Output of a DFT surrogate for materials that may not exist:

CsNbO(V2O7) (Amm2) was studied in ML-DFT (r2SCAN), where its calculated density equals 3.73 g cm⁻³.
MnPdPtSn (No. 216) was studied in ML-DFT (r2SCAN), where its spin polarization P at the Fermi energy equals -14 %.
B2CFeMn2PbSc2 (No. 156) was studied in ML-DFT (PBEsol), where its magnetic moment per atom equals 0.002 Bohr magnetons per atom.
Within ML-r2SCAN+rVV10, As2Sr4Te (No. 122) is found to have an atomic volume of 31.3 Å^3/atom.
Within ML-DFT (r2SCAN), I5Sc (No. 65) is found to have a Ranganathan–Ostoja-Starzewski anisotropy index of 2.08.
Within ML-DFT (r2SCAN), La3P4 (No. 63) is found to have an absorption cross section per particle volume (C_abs/V) for a small sphere immersed in water, 400 to 700 nm of 11.4 μm²/μm³.
Within ML-DFT (r2SCAN), V_{Ir}^{×} in Al6Ir (No. 63) (μ_Ir at the Ir-rich limit) is found to have a formation energy before relaxation of 4.17 eV.
AuVZr (No. 189) was studied in ML-DFT (r2SCAN), where its spin polarization of the current equals -5 %.